These calculated values have been blurred a little, so none is exact

At the approximate HSE06 level, a single H interstitial adjacent to Ag on the Si sublattice in diamond cubic Si (Fd-3m) (remark: at or just beyond a band edge in HSE06) shows a transition level below conduction band (-1/-2) of -0.36 eV. At the approximate HSE06 level, a complex of fluorine replacing an oxygen atom and a hydrogen interstitial in bixbyite Sc2O3 shows a depth of the -1/-2 level below the CBM of -0.17 eV. According to approximate HSE06, F in place of one O atom next to a Fe_Ga substitution in beta-Ga2O3 (C2/m) has a +2/+1 thermodynamic level below the CBM of 4.03 eV. At the approximate HSE06 level, a complex of a C atom occupying an Al site and Mg on the Al site in α-Al2O3 shows an energy of the +3/+2 transition below the conduction band bottom of 7.72 eV.